Estimated by a model fitted to DFT

Task: estimate the ML-HSE06 result for a single F interstitial and the Sr-on-Hf substitution on neighbouring sites in polar orthorhombic HfO2 (Pca21).
Answer: energy lowering upon pairing, Sr_Hf(0) + F_i(-1) → Sr_Hf–F_i(-1) 1.84 eV